Machine-learning estimates, not calculations

| Crystal | Functional | Remark | Interfacial work of separation [J m⁻²] |
|---|---|---|---|
| Im-3m Ta(100) on I4/m Nb21S8(100) | estimated r²SCAN+rVV10 | - | 4.38 |
| FePt(001) with a Rh(110) overlayer | estimated r²SCAN+rVV10 | - | 4.51 |
| P42/mnm SnO2(100) on P41212 SiO2(001) | estimated r²SCAN+rVV10 | - | 1.98 |
| SiO₂(100) [I4̄2d] with a PdCoO₂(0001) overlayer | estimated r²SCAN+rVV10 | this method failed a lab check: work of separation | 2.61 |